Surrogate-model predictions

- orthorhombic Nb3B4(001) on cubic carbon(100): ML-r2SCAN+rVV10 (remark: this method failed a lab check: work of separation) work of separation W_sep 4.2 J m⁻²
- hexagonal close-packed lutetium(0001) on bct indium(101): ML-r2SCAN+rVV10 work of separation W_sep 2.4 J m⁻²
- D03 LaMg3(100) on fluorite-type PtIn2(111): ML-r2SCAN+rVV10 work of separation W_sep 2 J m⁻²
- cubic iridium(110) on hexagonal tantalum disulfide (0001): ML-r2SCAN+rVV10 work of separation W_sep 2.1 J m⁻²
- orthorhombic platinum digermanide (010) on body-centered cubic silver phosphate (110): ML-r2SCAN+rVV10 (remark: this method failed a lab check: work of separation) work of separation W_sep 1.4 J m⁻²
- lead(001) coating on strontium molybdate (112): ML-r2SCAN+rVV10 (remark: this method failed a lab check: a work of adhesion's change between two substrates) work of separation W_sep 0.4 J m⁻²
- cubic zinc sulfide (110) on orthorhombic Ca3GeO(121): ML-r2SCAN+rVV10 work of separation W_sep 1.4 J m⁻²
- cubic tantalum nitride (100) on orthorhombic scandium(III) telluride (001): ML-r2SCAN+rVV10 (remark: this method failed a lab check: work of separation) work of separation W_sep 0.9 J m⁻²